Machine-learning estimates, not calculations

Task: estimate the estimated r2SCAN+rVV10 result for orthorhombic TiGe2(010) grown on cubic NbRuSb(110) (remark: this method failed a lab check: work of separation).
Answer: work of separation 2.66 J/m²

Q: What does estimated r2SCAN+rVV10 give for P21/c Ca3WO6(010) on P63/mmc WS2(0001)?
A: The work of separation is 0.37 J/m².

Q: What does estimated r2SCAN+rVV10 give for hexagonal Tl(10-10) grown on monoclinic Pb2O3(10-2) (remark: this method failed a lab check: work of separation)?
A: The work of separation is 1 J/m².

Q: What does estimated r2SCAN+rVV10 give for rhombohedral Ni3C(10-14) grown on cubic ScS(100)?
A: The work of separation is 2.83 J/m².

Task: estimate the estimated r2SCAN+rVV10 result for La(001)/wolframite-type MgWO4(010) (remark: this method failed a lab check: a work of adhesion's change between two substrates).
Answer: work of separation 1.39 J/m²

Q: What does estimated r2SCAN+rVV10 give for F-43m GaAs(110) on P21/c LaTaO4(001)?
A: The work of separation is 0.73 J/m².

Q: What does estimated r2SCAN+rVV10 give for R-3m NaErS2(0001) on P-3m1 MgBr2(0001)?
A: The work of separation is 0.23 J/m².

Q: What does estimated r2SCAN+rVV10 give for Pnma Ni3B(001) on R-3m MgCN2(01-12) (remark: this method failed a lab check: work of separation)?
A: The work of separation is 1.37 J/m².

Task: estimate the estimated r2SCAN+rVV10 result for cubic Y2C3(100) grown on orthorhombic ZrGe(110).
Answer: work of separation 2.1 J/m²

Task: estimate the estimated r2SCAN+rVV10 result for cubic Ba3SnO(110) grown on cubic Pd16S7(110).
Answer: work of separation 1.8 J/m²

Task: estimate the estimated r2SCAN+rVV10 result for hexagonal Tc(10-11) grown on orthorhombic NiB(010).
Answer: work of separation 4.28 J/m²

Q: What does estimated r2SCAN+rVV10 give for Cd(0001) on ScPO4(100) (zircon structure) (remark: this method failed a lab check: a work of adhesion's change between two substrates)?
A: The work of separation is 0.42 J/m².